crystal; theory; remark; electron barrier height [eV]
In(101)/1L MoTe₂ junction; ML-r²SCAN+rVV10 with HSE06 band edges; this method failed a lab check; 0.36
monolayer antimonene on Cu(100); ML-r²SCAN+rVV10 with HSE06 band edges; this method failed a lab check; 0.74
NiAl(110)/1L α-In₂Se₃ (octahedral In down) junction; ML-r²SCAN+rVV10 with HSE06 band edges; this method failed a lab check; -0.15
NiTe₂/1L PtSe₂ junction; ML-r²SCAN+rVV10 with HSE06 band edges; this method failed a lab check; 0.68
CoSi₂(111)/1L InSe junction; ML-r²SCAN+rVV10 with HSE06 band edges; this method failed a lab check; 0.74
monolayer HfSe2 on RhTe2; ML-r²SCAN+rVV10 with HSE06 band edges; this method failed a lab check; 0.33
NbC(100)/1L BiOCl junction; ML-r²SCAN+rVV10 with HSE06 band edges; this method failed a lab check; -0.45
In(101)/1L MoSSe (S side down) junction; ML-r²SCAN+rVV10 with HSE06 band edges; this method failed a lab check; 0.18
CoSi₂(110)/1L MoSSe (Se side down) junction; ML-r²SCAN+rVV10 with HSE06 band edges; this method failed a lab check; 0.82
Rh(100)/1L MoSSe (S side down) junction; ML-r²SCAN+rVV10 with HSE06 band edges; this method failed a lab check; 0.75
Au(100)/1L ZrSe₂ junction; ML-r²SCAN+rVV10 with HSE06 band edges; this method failed a lab check; 0.29
Fe(110)/1L PbI₂ junction; ML-r²SCAN+rVV10 with HSE06 band edges; this method failed a lab check; 0.66
Sc(0001)/1L PtSe₂ junction; ML-r²SCAN+rVV10 with HSE06 band edges; this method failed a lab check; 1.38
Pt(110)/1L Bi₂Te₃ junction; ML-r²SCAN+rVV10 with HSE06 band edges; this method failed a lab check; -0.45
As(011̄2)/1L SnO junction; ML-r²SCAN+rVV10 with HSE06 band edges; this method failed a lab check; 2.11
Cu(100)/1L MoSe₂ junction; ML-r²SCAN+rVV10 with HSE06 band edges; this method failed a lab check; 0.67
HfTe₂/1L GaS junction; ML-r²SCAN+rVV10 with HSE06 band edges; this method failed a lab check; 1.27
Cu(100)/1L WSe₂ junction; ML-r²SCAN+rVV10 with HSE06 band edges; this method failed a lab check; 0.71
Zn(0001)/1L GaTe junction; ML-r²SCAN+rVV10 with HSE06 band edges; this method failed a lab check; 0.61
Ru(101̄0)/1L PtS₂ junction; ML-r²SCAN+rVV10 with HSE06 band edges; this method failed a lab check; 1.60
TiS₂/1L ZrS₂ junction; ML-r²SCAN+rVV10 with HSE06 band edges; this method failed a lab check; 0.86
HfN(100)/1L GeSe junction; ML-r²SCAN+rVV10 with HSE06 band edges; this method failed a lab check; 0.42
NiSi₂(110)/1L α-In₂Se₃ (tetrahedral In down) junction; ML-r²SCAN+rVV10 with HSE06 band edges; this method failed a lab check; 0.57
monolayer phosphorene on Rh(110); ML-r²SCAN+rVV10 with HSE06 band edges; this method failed a lab check; 0.62
monolayer α-In2Se3 (tetrahedral In down) on 1T-TaS2; ML-r²SCAN+rVV10 with HSE06 band edges; this method failed a lab check; 1.10
NiSi₂(111)/1L SnO junction; ML-r²SCAN+rVV10 with HSE06 band edges; this method failed a lab check; 1.65
Ti(0001)/1L MoS₂ junction; ML-r²SCAN+rVV10 with HSE06 band edges; this method failed a lab check; 0.88
monolayer MoS2 on VS2; ML-r²SCAN+rVV10 with HSE06 band edges; this method failed a lab check; 1.34
Au(110)/1L MoSSe (Se side down) junction; ML-r²SCAN+rVV10 with HSE06 band edges; this method failed a lab check; 0.74
NbC(100)/1L α-In₂Se₃ (octahedral In down) junction; ML-r²SCAN+rVV10 with HSE06 band edges; this method failed a lab check; -0.53
VTe₂/1L BiOCl junction; ML-r²SCAN+rVV10 with HSE06 band edges; this method failed a lab check; 0.18
monolayer ZrS3 on TiTe2; ML-r²SCAN+rVV10 with HSE06 band edges; this method failed a lab check; 0.34